# A fitted model's guesses for known or invented materials

Fe5AgO4 in Immm by ML-r2SCAN meta-GGA → T$_{Debye}$ 412 K
tetragonal LaAgAl$_3$ in I4mm by ML-r2SCAN meta-GGA → T$_{Debye}$ 366 K
tetragonal ThPd$_2$Al$_2$ in I4/mmm by ML-r2SCAN meta-GGA → T$_{Debye}$ 236 K
monoclinic ordered BaTe$_{0.25}$Se$_{0.25}$S$_{0.5}$ in P2/m by ML-r2SCAN+rVV10 → T$_{Debye}$ 220 K
tetragonal YAs$_3$ in I4/mmm by ML-r2SCAN+rVV10 → T$_{Debye}$ 291 K
tetragonal Ce$_2$InB$_5$ in I4$_1$/amd by ML-r2SCAN meta-GGA → T$_{Debye}$ 528 K
monoclinic MgAuO$_2$ in C2/m by ML-r2SCAN meta-GGA → T$_{Debye}$ 376 K
monoclinic Nb$_4$Ni$_3$PdAu$_{16}$ in C2/m by ML-r2SCAN meta-GGA → T$_{Debye}$ 219 K
Sc3Pd2In3 in P-62m by ML-r2SCAN meta-GGA → T$_{Debye}$ 300 K
orthorhombic ZnAl$_4$S$_7$ in Pmn2$_1$ by ML-r2SCAN meta-GGA → T$_{Debye}$ 322 K
hexagonal Na$_2$V$_6$O$_{11}$F$_2$ in P$\bar{6}$m2 by ML-r2SCAN meta-GGA → T$_{Debye}$ 550 K
BaYAuS3 in Cmcm by ML-r2SCAN meta-GGA → T$_{Debye}$ 251 K
monoclinic VIn$_7$Ni$_{35}$Pd$_5$ in C2/m by ML-r2SCAN meta-GGA → T$_{Debye}$ 407 K
Sc4Ru3Ag in R-3m by ML-r2SCAN meta-GGA → T$_{Debye}$ 362 K
Ru2W5 in C2/m by ML-r2SCAN meta-GGA → T$_{Debye}$ 385 K
rhombohedral Rh$_2$NiF in R3m by ML-r2SCAN meta-GGA → T$_{Debye}$ 353 K